Machine-learning estimates, not calculations

According to ML-estimated r2SCAN+rVV10, I4/mmm Sr4P2O(001) on R-3m NaTmS2(10-14) has a work per unit area to separate the interface into two free surfaces of 0.86 J m-2.

At the ML-estimated r2SCAN+rVV10 level, ZrRu(111) on top of InSbS3(001) (remark: this method failed a lab check: work of separation) shows a work per unit area to separate the interface into two free surfaces of 2.96 J m-2.

At the ML-estimated r2SCAN+rVV10 level, P-3m1 TiSe2(0001) on Pm-3n Nb3Ge(111) shows a work per unit area to separate the interface into two free surfaces of 2.33 J m-2.

At the ML-estimated r2SCAN+rVV10 level, Ac(111) on top of LuIr2(111) shows a work per unit area to separate the interface into two free surfaces of 3.55 J m-2.

According to ML-estimated r2SCAN+rVV10, YCu5(10-10) on top of CrSb(0001) has a work per unit area to separate the interface into two free surfaces of 2.37 J m-2.

At the ML-estimated r2SCAN+rVV10 level, ZrMo2(100) on top of CaCN2(01-12) (remark: this method failed a lab check: work of separation) shows a work per unit area to separate the interface into two free surfaces of 1.43 J m-2.

At the ML-estimated r2SCAN+rVV10 level, the Ni(001)/Nb2O5(100) (B-type pentoxide structure) interface (remark: this method failed a lab check: a work of adhesion's change between two substrates) shows a reversible work per unit area to separate the interface into two free surfaces of 1.55 J m-2.

At the ML-estimated r2SCAN+rVV10 level, Ti2O3(11-20) on top of PtSn(10-11) shows a work per unit area to separate the interface into two free surfaces of 1.58 J m-2.

At the ML-estimated r2SCAN+rVV10 level, I41/amd Mo2N(101) on Fm-3m RbI(110) (remark: this method failed a lab check: work of separation) shows a work per unit area to separate the interface into two free surfaces of 0.48 J m-2.

At the ML-estimated r2SCAN+rVV10 level, Fm-3m NbN(100) on P4/mmm TiAl(001) shows a work per unit area to separate the interface into two free surfaces of 3.78 J m-2.

At the ML-estimated r2SCAN+rVV10 level, Al(111) on top of Ta2Ni(101) shows a work per unit area to separate the interface into two free surfaces of 4.37 J m-2.

According to ML-estimated r2SCAN+rVV10, P63/mmc Zn(0001) on Pm-3m HfIr3(100) has a work per unit area to separate the interface into two free surfaces of 4.14 J m-2.